Estimates, from a fitted model

Table. ML-estimated thermal conductivity [W/mK].
rubidium iron nickel oxide Rb₃Fe₇Ni₃O₁₅: 3.99
bismuth calcium sodium selenide BiCaNaSe₃: 0.72
NiSbO: 28.9
intermetallic CeMg₅: 18.6
CuCo0.66Sn1.34S4: 1.17
ZrCu2Se2S2: 1.22
cadmium strontium fluoride Cd₆Sr₁₁F₃₄ (P1̄): 2.10
zirconium chromium antimonide ZrCrSb: 4.91